Within ML-DFT-r2SCAN, Au and Hf on each other's sites in HfAu2 in P63/mmc (charge: 0) is found to have a ΔE for site exchange of a nearby atom pair of 1.73 eV.
Within ML-DFT-r2SCAN, the (Te_Y + Y_Te) defect complex in Y₆B₃Te₂ in #12 (charge: 0) is found to have a ΔE for site exchange of a nearby atom pair of 5.14 eV.
Within ML-DFT-r2SCAN, Mg and Mn on each other's sites in MgMnSi in P4/nmm (charge: 0) is found to have a ΔE for site exchange of a nearby atom pair of 1.20 eV.
The (Ca_Mg + Mg_Ca) defect complex in CaMg₂Fe₉ in #166 (charge: 0) was studied in ML-DFT-r2SCAN, where its ΔE for site exchange of a nearby atom pair equals 0.45 eV.
Within ML-DFT-r2SCAN, the (Sb_Nb + Nb_Sb) defect complex in NbSb in #187 (charge: 0) is found to have a ΔE for site exchange of a nearby atom pair of 5.07 eV.
The (In_Ac + Ac_In) defect complex in AcInGe in #63 (charge: 0) was studied in ML-DFT-r2SCAN, where its ΔE for site exchange of a nearby atom pair equals 2.15 eV.
Within ML-DFT-r2SCAN, the (Pd_Sr + Sr_Pd) defect complex in SrPdF₄ in #140 (charge: 0) is found to have a ΔE for site exchange of a nearby atom pair of 2.45 eV.
Within ML-DFT-r2SCAN, the interchange of one V atom and one Ba atom in barium divanadate in #15 (charge: 0) is found to have a ΔE for site exchange of a nearby atom pair of 5.58 eV.
Within ML-DFT-r2SCAN, the (Ca_La + La_Ca) defect complex in Ca₂La₃Pt₂ in #12 (charge: 0) is found to have a ΔE for site exchange of a nearby atom pair of 0.07 eV.
Within ML-r2SCAN+rVV10, the (B_P + P_B) defect complex in ZnB₄P₄ in #160 (charge: 0) is found to have a ΔE for site exchange of a nearby atom pair of 1.82 eV.
The (Li_Ta + Ta_Li) defect complex in lithium metatantalate in #161 (charge: 0) was studied in ML-DFT-r2SCAN, where its ΔE for site exchange of a nearby atom pair equals 2.16 eV.
The (Ti_Mo + Mo_Ti) defect complex in Ti₂MoGa₂ in #127 (charge: 0) was studied in ML-DFT-r2SCAN, where its ΔE for site exchange of a nearby atom pair equals 0.29 eV.
Within ML-DFT-r2SCAN, Cd and Dy on each other's sites in Na3Dy4CdGa4 in Pm (charge: 0) is found to have a ΔE for site exchange of a nearby atom pair of 0.94 eV.
As and Sc on each other's sites in ErSc4SbAs4 in P-6m2 (charge: 0) was studied in ML-DFT-r2SCAN, where its ΔE for site exchange of a nearby atom pair equals 6.83 eV.
The (Pa_Sn + Sn_Pa) defect complex in Hf₅Pa₆Sn₃N₁₂ in #146 (charge: 0) was studied in ML-DFT-r2SCAN, where its ΔE for site exchange of a nearby atom pair equals 2.97 eV.
The (Ge_Sc + Sc_Ge) defect complex in scandium monogermanide in #63 (charge: 0) was studied in ML-DFT-r2SCAN, where its ΔE for site exchange of a nearby atom pair equals 4.85 eV.
Ca and Ti on each other's sites in CaTi6Co2 in Immm (charge: 0) was studied in ML-DFT-r2SCAN, where its ΔE for site exchange of a nearby atom pair equals 1.36 eV.
The (Bi_Yb + Yb_Bi) defect complex in YbBi₂ in #63 (charge: 0) was studied in ML-r2SCAN+rVV10, where its ΔE for site exchange of a nearby atom pair equals 2.12 eV.
The (S_Se + Se_S) defect complex in Sr₆P₃Se₂S in #12 (charge: 0) was studied in ML-DFT-r2SCAN, where its ΔE for site exchange of a nearby atom pair equals -0.08 eV.
Within ML-DFT-r2SCAN, the (Ir_Au + Au_Ir) defect complex in Co₂AuIrAl₄ in #12 (charge: 0) is found to have a ΔE for site exchange of a nearby atom pair of -0.02 eV.
Within ML-DFT-r2SCAN, the (Ag_Pd + Pd_Ag) defect complex in Pd₃Ag in #221 (charge: 0) is found to have a ΔE for site exchange of a nearby atom pair of 0.04 eV.
The (H_O + O_H) defect complex in Be(NO₃)₂·4H₂O in #122 (charge: 0) was studied in ML-r2SCAN+rVV10, where its ΔE for site exchange of a nearby atom pair equals 1.89 eV.
The (S_O + O_S) defect complex in BaSO₂ in #8 (charge: 0) was studied in ML-DFT-r2SCAN, where its ΔE for site exchange of a nearby atom pair equals 2.96 eV.
Within ML-DFT-r2SCAN, In and Ta on each other's sites in Ta2Ir2In in P4/mbm (charge: 0) is found to have a ΔE for site exchange of a nearby atom pair of 1.61 eV.